Estimated by a model fitted to DFT

We ran estimated r2SCAN+rVV10 on HgIn(01-12) on top of SnSe2(0001) (remark: this method failed a lab check: work of separation) and found that its interface separation energy is 0.74 J/m².
We ran estimated r2SCAN+rVV10 on MgSe(100) on top of PbSe(100) and found that its interface separation energy is 0.36 J/m².